## Si3Pt on amorphous SiO2
ML-r²SCAN results
remark: a learned potential made the glass
unrelaxed W_sep: 0.92 J/m^2

## Ta3Ru on an a-HfSiO4 substrate
ML-r²SCAN results
remark: a learned potential made the glass
unrelaxed W_sep: 2.16 J/m^2

## Si3Ta on an a-ZrO2 substrate
ML-r²SCAN results
remark: a learned potential made the glass
unrelaxed W_sep: 1.79 J/m^2

## crystalline Pt3WN4 on an a-HfO2 substrate
ML-r²SCAN results
remark: a learned potential made the glass
unrelaxed W_sep: 1.85 J/m^2

## crystalline NbAlN2 on an a-HfO2 substrate
ML-r²SCAN results
remark: a learned potential made the glass
unrelaxed W_sep: 2.95 J/m^2

## Co3Hf on an a-ZrO2 substrate, with 2 O/nm² at the interface
ML-r²SCAN results
remark: a learned potential made the glass
unrelaxed W_sep: 3.63 J/m^2

## crystalline ZrAlC2 on amorphous ZrO2
ML-r²SCAN results
remark: a learned potential made the glass
unrelaxed W_sep: 3.53 J/m^2

## crystalline IrN on an a-HfO2 substrate
ML-r²SCAN results
remark: a learned potential made the glass
unrelaxed W_sep: 1.90 J/m^2

## PtY on an a-HfO2 substrate, with 2 O/nm² at the interface
ML-r²SCAN results
remark: a learned potential made the glass
unrelaxed W_sep: 3.37 J/m^2

## crystalline ZnNb on an a-ZrO2 substrate
ML-r²SCAN results
remark: a learned potential made the glass
unrelaxed W_sep: 2.76 J/m^2

## Al3Tl on amorphous Al2O3
ML-r²SCAN results
remark: a learned potential made the glass
unrelaxed W_sep: 1.15 J/m^2

## crystalline Tc3MoC4 on amorphous ZrO2
ML-r²SCAN results
remark: a learned potential made the glass
unrelaxed W_sep: 1.75 J/m^2